Estimated by a model fitted to DFT

Calculations on Fm-3m Ag (100) on a Fm-3m Cs2PbCl6 (100) substrate with estimated r2SCAN+rVV10 (remark: this method failed a lab check: work of separation) yield an ideal work of separation of 0.32 J m⁻².
Calculations on Pm-3m AuZn(100) on I41md TaAs(103) with estimated r2SCAN+rVV10 yield an ideal work of separation of 1.82 J m⁻².
With estimated r2SCAN+rVV10, we obtain for Fm-3m Fe3Al (100) on a Pm-3m VTc (100) substrate an ideal work of separation of 5.18 J m⁻².
Calculations on P42/n Zr3Si(110) on Fm-3m ZrB12(100) with estimated r2SCAN+rVV10 yield an ideal work of separation of 5.05 J m⁻².
With estimated r2SCAN+rVV10, we obtain for P21/c MoO2 (010) on an I4/mmm TiH2 (101) substrate an ideal work of separation of 2.74 J m⁻².
Calculations on Im-3m W (111) on a R-3c Ga2O3 (0001) substrate with estimated r2SCAN+rVV10 (remark: this method failed a lab check: work of separation) yield an ideal work of separation of 2.54 J m⁻².
Calculations on CuZn(110) on WB(110) (α-MoB structure) with estimated r2SCAN+rVV10 (remark: this method has passed no lab check, and failed one on pairs that react) yield an ideal work of separation of 2.94 J m⁻².
Calculations on P-6m2 ZrTe (11-20) on a Fm-3m CaS (100) substrate with estimated r2SCAN+rVV10 (remark: this method failed a lab check: work of separation) yield an ideal work of separation of 0.63 J m⁻².
With estimated r2SCAN+rVV10, we obtain for Pnma SrNbO3 (010) on a F-43m ZnSe (100) substrate (remark: this method failed a lab check: work of separation) an ideal work of separation of 1.41 J m⁻².
Calculations on Cmcm TaB(111) on F-43m CdTe(111)B with estimated r2SCAN+rVV10 (remark: this method failed a lab check: work of separation) yield an ideal work of separation of 1.54 J m⁻².
Calculations on Fm-3m Na2O (111) on a P63mc ZnO (0001)A substrate with estimated r2SCAN+rVV10 yield an ideal work of separation of 1.24 J m⁻².
With estimated r2SCAN+rVV10, we obtain for R-3m Sb2Te3 (0001) on a P-62m CaAgAs (0001) substrate an ideal work of separation of 0.58 J m⁻².
Calculations on Im-3m Mo(111) on I41/a SrAu2O4(110) with estimated r2SCAN+rVV10 (remark: this method failed a lab check: work of separation) yield an ideal work of separation of 4.64 J m⁻².
With estimated r2SCAN+rVV10, we obtain for Fd-3m SrPd2 (111) on a Fd-3m MgCu2 (111) substrate an ideal work of separation of 2.17 J m⁻².
With estimated r2SCAN+rVV10, we obtain for P63/mmc Mo2GaC (10-10) on an I4/mcm CoSn2 (110) substrate an ideal work of separation of 1.8 J m⁻².
With estimated r2SCAN+rVV10, we obtain for P4/nmm HfSiS (001) on a P4/mmm TiAl (110) substrate an ideal work of separation of 1.5 J m⁻².
Calculations on P-1 HfZrO4 (101) [baddeleyite (-101)] on a Cmmm CdUO4 (010) substrate with estimated r2SCAN+rVV10 yield an ideal work of separation of 1.31 J m⁻².
Calculations on Fm-3m Cu(111) on Cmcm BaPdS2(010) with estimated r2SCAN+rVV10 (remark: this method failed a lab check: work of separation) yield an ideal work of separation of 1.08 J m⁻².
With estimated r2SCAN+rVV10, we obtain for Fm-3m CoSi2 (110) on a R-3 La4Ti3O12 (10-14) substrate (remark: this method failed a lab check: work of separation) an ideal work of separation of 1.06 J m⁻².
Calculations on Fm-3m CdO(100) on R-3 Y6WO12(01-12) with estimated r2SCAN+rVV10 yield an ideal work of separation of 1.09 J m⁻².
With estimated r2SCAN+rVV10, we obtain for a Pd (001) coating on Al2SiO5 (101) (remark: this method failed a lab check: a work of adhesion's change between two substrates) an ideal work of separation of 1.03 J m⁻².
Calculations on Pm-3m LiTl (100) on a P-4m2 CdZnTe2 (100) [zincblende (110)] substrate with estimated r2SCAN+rVV10 (remark: this method failed a lab check: work of separation) yield an ideal work of separation of 0.86 J m⁻².
With estimated r2SCAN+rVV10, we obtain for P4/nmm TaMoN (001) on a Pm-3m YMg (100) substrate an ideal work of separation of 1.96 J m⁻².
With estimated r2SCAN+rVV10, we obtain for C2/m TiO (20-1) on an I4/mmm Y2BiO2 (101) substrate an ideal work of separation of 1.38 J m⁻².
Calculations on Al(001) on In2O3(0001) (corundum structure) with estimated r2SCAN+rVV10 (remark: this method failed a lab check: a work of adhesion's change between two substrates) yield an ideal work of separation of 2.4 J m⁻².
Calculations on P-3m1 SnSe2(0001) on I41/amd HfSiO4(101) with estimated r2SCAN+rVV10 yield an ideal work of separation of 0.5 J m⁻².
With estimated r2SCAN+rVV10, we obtain for P42/mnm TaO2 (101) on a Pm-3m ScAl3 (110) substrate an ideal work of separation of 1.86 J m⁻².
Calculations on P2/c InNbO4 (010) on a Pnma ScAlO3 (100) substrate with estimated r2SCAN+rVV10 yield an ideal work of separation of 1.45 J m⁻².
With estimated r2SCAN+rVV10, we obtain for Im-3m V (100) on a Fm-3m Al (100) substrate an ideal work of separation of 3.78 J m⁻².
Calculations on R-3m MoB2 (10-14) on a P-3m1 Sc2C (0001) substrate with estimated r2SCAN+rVV10 yield an ideal work of separation of 3.38 J m⁻².
With estimated r2SCAN+rVV10, we obtain for P-6m2 NbN (10-10) on a Pm-3m NdHg (110) substrate an ideal work of separation of 2.23 J m⁻².
Calculations on Fm-3m KCl (110) on a Cc Cu2SnS3 (010) substrate with estimated r2SCAN+rVV10 yield an ideal work of separation of 0.41 J m⁻².